compound	theory	free energy of segregation to grain boundaries [eV]
fluorine in silver at 650 K	ML-DFT-r2SCAN	-0.6